formula; method; electron barrier [eV]
Pt(001) on a NaCl(110) substrate; ML-r2SCAN+rVV10 with HSE06 band edges; 3.14
Zn(0001) on a LaOBr(001) substrate; ML-r2SCAN+rVV10 with HSE06 band edges; 1.53